Estimates, from a fitted model

For each compound: ML-estimated bandgap [electron volts]; ML-estimated average volume per atom [Å³]; ML-estimated isotropic shear modulus [GPa]; ML-estimated melting point T_m [K]
Na3MoIO4 is 4.1 19.0 14 1015
Sm1.8In1.2S4 is 1.7 23 29 1523
Ba₂MgTi₂O₇ (P-42₁m) is 4.0 14.7 48 1738
Tl₂Te₀.₂₅Ge₀.₇₅I₆ is 1.6 40 6.4 609
AgMgAsS3 is 2.2 21 19 925
Cd₀.₂Ga₀.₇As₀.₈Se₀.₃ is 1.3 24 33 1281
Tl₃.₉₆Cs₀.₀₄CdI₆ is 2.8 38 7.7 639
Mn₃Nb₂O₈ is 2.7 11.6 57 1733